Surrogate-model predictions

* diamond-cubic Ge in Fd-3m, Ag on Ge's site next to Si on Ge's site: surrogate hybrid DFT (HSE06) binding energy (positive if they attract) (Ag_Ge(0) + Si_Ge(0) → Ag_Ge–Si_Ge(0)) 0.03 eV
* hexagonal BN, magnesium-carbon pair (Mg(B)–C(B)): surrogate hybrid DFT (HSE06) binding energy (positive if they attract) (Fermi level at mid-gap) 1.95 eV
* Al1 N1, chromium-zinc pair (Cr(i)–Zn(Al)): surrogate hybrid DFT (HSE06) binding energy (positive if they attract) (Zn_Al(-1) + Cr_i(0) → Zn_Al–Cr_i(-1)) 0.4 eV
* wurtzite GaN in P63mc, Si on Ga's site next to interstitial O: ML-estimated hybrid DFT (HSE06) binding energy (positive if they attract) (Si_Ga(+1) + O_i(-2) → Si_Ga–O_i(-1)) 0.96 eV
* bixbyite In2O3, vacancy-cadmium pair (V(In)–Cd(In)): ML-hybrid DFT (HSE06) binding energy (positive if they attract) (Cd_In(-1) + v_In(+1) → Cd_In–v_In(0)) 1.15 eV
* cubic Sc2O3 in Ia-3, No. 206, fluorine-niobium pair (F(i)–Nb(Sc)): estimated hybrid DFT (HSE06) binding energy (positive if they attract) (Nb_Sc(0) + F_i(-1) → Nb_Sc–F_i(-1)) 0.23 eV
* Si, lithium-iron pair (Li(i)–Fe(i)): ML-estimated hybrid DFT (HSE06) binding energy (positive if they attract) (between neutral defects) 0.17 eV
* ordered Hf0.5Zr0.5O2 in Pc, No. 7, vacancy-strontium pair (V(Hf)–Sr(Hf)), an ordered alloy: ML-estimated hybrid DFT (HSE06) binding energy (positive if they attract) (Sr_Hf(0) + v_Hf(0) → Sr_Hf–v_Hf(0)) 1.74 eV
* monoclinic HfO2 in P21/c, No. 14, chromium-magnesium pair (Cr(i)–Mg(Hf)): ML-estimated hybrid DFT (HSE06) binding energy (positive if they attract) (Mg_Hf(-2) + Cr_i(0) → Mg_Hf–Cr_i(-2)) 0.65 eV
* 2H-WSe2, fluorine-aluminum pair (F(i)–Al(W)): estimated hybrid DFT (HSE06) binding energy (positive if they attract) (between neutral defects) 0.58 eV
* As1 Ga1, sodium-nitrogen pair (Na(i)–N(As)): ML-estimated hybrid DFT (HSE06) binding energy (positive if they attract) (N_As(0) + Na_i(+1) + 2 e⁻ → N_As–Na_i(-1)) 0.13 eV
* In1 P1, zinc-tungsten pair (Zn(In)–W(In)): estimated hybrid DFT (HSE06) binding energy (positive if they attract) (W_In(+1) + Zn_In(-1) → W_In–Zn_In(0)) 0.33 eV
* cubic diamond (C), iron-silicon pair (Fe(i)–Si(C)): ML-estimated hybrid DFT (HSE06) binding energy (positive if they attract) (between neutral defects) 0.38 eV
* zinc-blende Si0.5Ge0.5 in F-43m, No. 216, hafnium-gallium pair (Hf(Si)–Ga(Si)), an ordered alloy: ML-hybrid DFT (HSE06) binding energy (positive if they attract) (Fermi level at the conduction band's bottom) 0.02 eV
* wurtzite ZnO in P63mc, Ga on O's site next to a vacancy of O: ML-predicted hybrid DFT (HSE06) binding energy (positive if they attract) (Ga_O(+1) + v_O(0) → Ga_O–v_O(+1)) 1.2 eV
* 2H-MoS2 in P63/mmc, No. 194, beryllium-antimony pair (Be(i)–Sb(Mo)): estimated hybrid DFT (HSE06) binding energy (positive if they attract) (Fermi level at the conduction band's bottom) 0.3 eV